| Crystal | Symmetry | System | Method | Remark | Result |
|---|---|---|---|---|---|
| a-ZrO2-Sc2O3-Y2O3-SiO2 (molar ratio 67.5:14.5:6:12) | - | - | ML-r2SCAN with HSE06's shift | a learned potential made the glass; this method failed a lab check | estimated Tauc gap 5.3 eV |
| LaCoIrMn | F-43m | - | ML-DFT (r2SCAN) | without LO-TO splitting | highest optical phonon frequency at Γ 216 1/cm |
| a-SiO2-SrO-La2O3 (molar ratio 81.7:13.6:4.7) | - | - | ML-r2SCAN+rVV10 | a learned potential made the glass | ρ 3.0 g/cm³ |
| LiMnCrO4 | P4122 | - | ML-hybrid DFT (HSE06) | - | ε_inf 4.8 |
| amorphous Ti oxynitride with 67% N | - | - | ML-r2SCAN+rVV10 | a learned potential made the glass | E 167 GPa |
| AgTaO3/BaxPb1−xHfO3 (x = 0.5), (001) orientation, at the in-plane lattice constant of GdScO3 | - | - | an ML model of a dielectric-dependent hybrid+SOC | this method failed a lab check | conduction-band offset (second layer minus the first layer) 0.7 eV |
| (100)-oriented Hf5Ta3Si4Ge surface | P21/c | - | ML-RPBE | - | ΔE_H (RPBE) -0.7 eV |
| Sn5AgTe4 | P4/m | - | ML-DFT (r2SCAN) | - | G 19 GPa |
| MgS1−xTex (x = 0.625)/InxAl1−xAs (x = 0.125), (001) orientation, at the in-plane lattice constant of InP | - | - | ML-HSE06+SOC | this method failed a lab check | valence-band offset (first layer minus the second layer) -0.4 eV |
| BL Pd5AlI2 | - | - | ML-r2SCAN+rVV10 | this method failed a lab check | work of separation 0.39 J/m² |
| (10-11)-oriented KTi24C21Sb6 surface | P-31m | - | ML-DFT (r2SCAN) | - | E_surf 1.5 J/m² |
| Ca2Nb2O7 | C2/c | Zr on the Nb site (Zr_Nb) | an ML model of the study of a defect (r2SCAN, against HSE06's band edges) | further charges may be stable | ΔEf of the defect at midgap under optimal growth conditions for its formation 0.3 eV |
| UO2(NO3)2·6H2O | Cmc21 | - | ML-hybrid DFT (HSE06) | - | estimated VBM–CBM gap 4.7 eV |
| Hf5Ge4 | Pnma | - | ML-DFT (r2SCAN) | without LO-TO splitting | highest optical phonon frequency at Γ 263 1/cm |
| YbRh6As4 | P-6m2 | - | ML-DFT (r2SCAN) | - | G 64 GPa |
| YbLuHgO4 | I4/mmm | - | ML-DFT (r2SCAN) | - | static dielectric constant κ 18 |
| CsSrVS4 | P21/m | - | ML-DFT (r2SCAN) | without LO-TO splitting | highest optical phonon frequency at Γ 495 1/cm |
| (10-1)-oriented Cu3MgAl2O6 surface | C2/m | - | ML-DFT (r2SCAN) | - | electron work function 4.9 eV |
| TiGeMoO6 | C2/m | - | ML-r2SCAN, with HSE06's ε∞ | - | static dielectric constant κ 38 |
| (001)-oriented Y2Rh2Sb surface | Immm | - | ML-DFT (r2SCAN) | - | electron work function 2.4 eV |
| C12H8FN2O2V | P-1 | - | ML-DFT (r2SCAN) | without LO-TO splitting | highest optical phonon frequency at Γ 3176 1/cm |
| In in Ag at 400 K | - | - | ML-DFT (r2SCAN) | - | grain boundary segregation free energy -0.1 eV |
| (0001)-oriented TaFe3Ge2 surface | P63/mmc | - | ML-RPBE | - | ΔE_H (RPBE) -0.7 eV |
| YbYSbO5 | P-1 | - | ML-DFT (r2SCAN) | - | compression modulus 116 GPa |